tetragonal RbSrBP₂O₈ (P4mm) by ML-r2SCAN shifted to the HSE06 gap -> index of refraction at 589 nm 1.58
triclinic NdMo₂H₁₄C₉N₃O₁₀ (P1̄) by ML-r2SCAN+rVV10 shifted to the HSE06 gap -> index of refraction at 589 nm 1.86
Ba3GdNp2O9 (P-3m1) by ML-r2SCAN shifted to the HSE06 gap -> index of refraction at 589 nm 2.16
rhombohedral K₃Rb₃CdBr₈ (R3) by ML-r2SCAN+rVV10 shifted to the HSE06 gap -> index of refraction at 589 nm 1.67